Properties predicted by machine learning for known or invented materials (not calculations)

(01-18)-oriented TiNb4S4 surface (R-3m); ML-r²SCAN; E_surf 0.99 J m⁻²
Ti8BiSb2 (C2/m); ML-r²SCAN; shear modulus 50 GPa
Fe3C(010) [Pnma] on a ZnS(110) [F-43m] substrate; ML-r²SCAN+rVV10 with HSE06 band edges (remark: this method failed a lab check); n-type barrier height 1.31 eV
interface of In0.6875Al0.3125As0.875Sb0.125 with AlxGa1−xSb (x = 0.625) on GaSb(001); ML-HSE06 + spin-orbit coupling (remark: this method failed a lab check); conduction band offset Ec(Al0.625Ga0.375Sb) − Ec(In0.6875Al0.3125As0.875Sb0.125) 1.01 eV
Sc(0001) deposited on Al-terminated Ti3AlC2(0001); ML-r²SCAN+rVV10 (remark: this method failed a lab check); interface separation energy 3.03 J m⁻²
Re (P63/mmc), isolated Ta impurity; ML-r²SCAN; solution enthalpy referenced to the pure solute element -0.34 eV
Ca7Al8O (R-3m); ML-r²SCAN; electron-phonon resistivity at 300 K 64 μΩ-cm
monolayer α-In2Se3 (octahedral In down) on ZrSiS; ML-r²SCAN+rVV10; unrelaxed W_sep 0.33 J m⁻²
DyAuSn (P63mc); ML-r²SCAN; plasma energy 1.48 eV
Cu3PSe2S2 (C2); ML-r²SCAN+rVV10; valence-band hole effective mass 0.70 m_e
MgZnS2 (P-4m2); ML-r²SCAN (remark: without LO-TO splitting); maximum zone-center phonon frequency (no LO-TO splitting) 356 1/cm
amorphous Ge29As13Te51S7; ML-r²SCAN+D3 (remark: a learned potential made the glass); predicted electronic gap not counting tail states 1.03 eV